Estimates for ideal, clean interfaces

SrBi₂Ta₂O₉(100) with a BaO₂(001) overlayer by estimated r²SCAN+rVV10 → work of separation 1 J/m²
P6/mmm TaB2(10-11) on Fm-3m NbN(100) by estimated r²SCAN+rVV10 → work of separation 2.4 J/m²